Q: What does ML-r2SCANh give for In4Br9Cl3 in Cmcm?
A: The ion-clamped dielectric constant is 3.47.

Q: What does ML-r2SCAN with HSE06 band edges give for the point defect C_{N} in Sr2Zr3Zn4N8 in Pmmn (remark: further charges may be stable)?
A: The (+/0) defect level above the top of the valence band is 0.26 eV.

Task: estimate the ML-r2SCAN+rVV10 result for Zn(0001) bonded to C(110) (diamond type) (remark: this method failed a lab check).
Answer: interface separation energy 2.42 J/m2

Task: estimate the ML-r2SCAN+rVV10 with HSE06 band edges result for Pd(001) bonded to Al-terminated γ-LiAlO2-structured LiAlO2(101).
Answer: Φ_Bn 3.73 eV

Q: What does ML-r2SCAN+rVV10 give for the point defect V_{Li}^0 in LiGeSi2As3 in C2/m (Li-rich conditions)?
A: The ΔE_f is 2.50 eV.

Task: estimate the ML-r²SCAN result for Er15Si30P8Ir4 in P1.
Answer: B_0 106 GPa

Q: What does ML-r2SCAN+rVV10 give for a-Zn34.4B6.8Ta4.1O54.8 (remark: a learned potential made the glass)?
A: The Young's modulus is 87 GPa.

Q: What does ML-r2SCAN+rVV10 give for amorphous zinc-tellurium (41 at.% Zn and 59 at.% Te) (remark: a learned potential made the glass)?
A: The gravimetric density is 5.46 g/cm3.

Q: What does ML-r²SCAN give for CaHf5Ga9Ni2 in P42/m?
A: The shear modulus G is 68 GPa.

Q: What does ML-RPBE give for a (20-21)-oriented surface of Hf3Co in P-6m2?
A: The DFT (RPBE) adsorption energy for Cl* is -2.54 eV.

Task: estimate the ML-r²SCAN result for scandium dissolved at low concentration in body-centered cubic niobium metal.
Answer: solution energy E_sol (elemental solute reference) 0.56 eV

Task: estimate the ML-HSE result for the (010) surface of LiErCl4 in P2/c (from the bulk band edges) (remark: 4f levels left out).
Answer: ionisation energy 8.74 eV